Machine-learning estimates, not calculations

{"formula": "zinc-blende Si0.5Ge0.5", "sg": "No. 216", "case": "N_Si–P_Si, alloy in an ordered configuration", "xc": "estimated HSE", "binding energy Eb for Fermi level at the conduction band minimum (positive = bound) [eV]": 0.58}
{"formula": "anatase TiO2", "case": "Fe_Ti–Y_Ti", "xc": "estimated HSE", "binding energy Eb for (Fe_Ti–Y_Ti)′′′ formed from Fe_Ti′′ + Y_Ti′ (positive = bound) [eV]": -0.11}
{"formula": "α-quartz SiO2", "sg": "No. 154", "case": "Mg_Si–Si_O", "xc": "surrogate HSE", "binding energy Eb for Fermi level at the valence band maximum (positive = bound) [eV]": 8.41}
{"formula": "monoclinic ZrO2", "sg": "No. 14", "case": "Hf_Zr–Ni_i", "xc": "ML-estimated HSE", "binding energy Eb for (Hf_Zr–Ni_i)′ formed from Hf_Zr^{×} + Ni_i′ (positive = bound) [eV]": 0.1}
{"formula": "cubic diamond (C)", "case": "O_C–Se_C", "xc": "ML-predicted HSE", "binding energy Eb for neutral defects (positive = bound) [eV]": 5.32}
{"formula": "beta-Ga2O3", "sg": "No. 12", "case": "Na_Ga–Zn_Ga", "xc": "ML-predicted HSE", "binding energy Eb for neutral defects (positive = bound) [eV]": 0.75}
{"formula": "wurtzite ZnO", "sg": "No. 186", "case": "Sb_Zn–Cu_i", "xc": "estimated HSE", "binding energy Eb for Fermi level in the middle of the gap (positive = bound) [eV]": -1.05}
{"formula": "bixbyite In2O3", "sg": "No. 206", "case": "As_O–Vac_O", "xc": "surrogate HSE", "binding energy Eb for (As_O–Vac_O)^{•••} formed from As_O^{•} + Vac_O^{••} (positive = bound) [eV]": 0.21}
{"formula": "theta-Al2O3", "case": "Ge_Al–Ge_Al", "xc": "estimated HSE", "binding energy Eb for (Ge_Al–Ge_Al)^{×} formed from Ge_Al′ + Ge_Al^{•} (positive = bound) [eV]": 0.7}
{"formula": "zinc-blende GaAs", "sg": "No. 216", "case": "Be_Ga–Na_Ga", "xc": "ML-HSE", "binding energy Eb for (Be_Ga–Na_Ga)′′ formed from Be_Ga′ + Na_Ga′ (positive = bound) [eV]": -0.01}
{"formula": "2H-WSe2", "case": "C_Se–La_W", "xc": "ML-HSE", "binding energy Eb for (C_Se–La_W)^{•} formed from C_Se^{×} + La_W^{•} (positive = bound) [eV]": 1.27}
{"formula": "zinc-blende InP", "case": "C_P–Cu_i", "xc": "surrogate HSE", "binding energy Eb for (C_P–Cu_i)^{×} formed from C_P′ + Cu_i^{•} (positive = bound) [eV]": 0.58}
{"formula": "diamond cubic Si", "sg": "No. 227", "case": "In_Si–O_Si", "xc": "estimated HSE", "binding energy Eb for (In_Si–O_Si)^{×} formed from In_Si′ + O_Si^{•} (positive = bound) [eV]": 1.78}
{"formula": "wurtzite GaN", "sg": "P63mc", "case": "Re on Ga's site next to interstitial N", "xc": "ML-estimated HSE", "binding energy Eb for Fermi level in the middle of the gap (positive = bound) [eV]": 1.41}
{"formula": "monoclinic InGaZnO4", "sg": "No. 10", "case": "Be_Zn–Cr_i, alloy in an ordered configuration", "xc": "ML-predicted HSE", "binding energy Eb for Fermi level in the middle of the gap (positive = bound) [eV]": 0.67}
{"formula": "β-Si3N4", "sg": "No. 176", "case": "O_N–Zn_Si", "xc": "surrogate HSE", "binding energy Eb for (O_N–Zn_Si)′′′ formed from O_N′ + Zn_Si′′ (positive = bound) [eV]": -0.65}